# ML estimates for materials that may not exist (not simulated directly)

We ran ML-r2SCAN on Y4Ag (space group Fdd2) (remark: probably metallic, and in good metals electrons carry most of the heat) and found that its minimum lattice thermal conductivity is 0.448 W/(m K).
We ran ML-r2SCAN on ordered AgAl0.5Ga0.5S2 (space group P1) and found that its minimum lattice thermal conductivity is 0.655 W/(m K).
We ran ML-r2SCAN on Ti4BiAs (space group I4mm) (remark: probably metallic, and in good metals electrons carry most of the heat) and found that its minimum lattice thermal conductivity is 0.791 W/(m K).
We ran ML-r2SCAN on Fe3InC (space group Cmcm) (remark: probably metallic, and in good metals electrons carry most of the heat) and found that its minimum lattice thermal conductivity is 1.17 W/(m K).
We ran ML-r2SCAN on Sc5Co2Sb (space group Fmmm) (remark: probably metallic, and in good metals electrons carry most of the heat) and found that its minimum lattice thermal conductivity is 0.755 W/(m K).
We ran ML-r2SCAN on CaAl4Zn4Pd4 (space group P-1) (remark: probably metallic, and in good metals electrons carry most of the heat) and found that its minimum lattice thermal conductivity is 0.89 W/(m K).
When CeY6SnTe3As3 (space group Pmmm) is calculated with ML-r2SCAN+rVV10 (remark: probably metallic, and in good metals electrons carry most of the heat), the minimum lattice thermal conductivity is 0.600 W/(m K).
We ran ML-r2SCAN on V6Ru13O9F39 (space group C2/m) and found that its minimum lattice thermal conductivity is 1.06 W/(m K).
When Ga3Zn3N (space group Fd-3m) is calculated with ML-r2SCAN (remark: probably metallic, and in good metals electrons carry most of the heat), the minimum lattice thermal conductivity is 0.94 W/(m K).
When NiMnV4O12 (space group C2) is calculated with ML-r2SCAN+U, the minimum lattice thermal conductivity is 1.15 W/(m K).
When RbMnO4 (rubidium permanganate) (space group Pnma) is calculated with ML-r2SCAN, the minimum lattice thermal conductivity is 0.489 W/(m K).
We ran ML-r2SCAN on Zr2NbSe6 (space group C2/m) (remark: probably metallic, and in good metals electrons carry most of the heat) and found that its minimum lattice thermal conductivity is 0.440 W/(m K).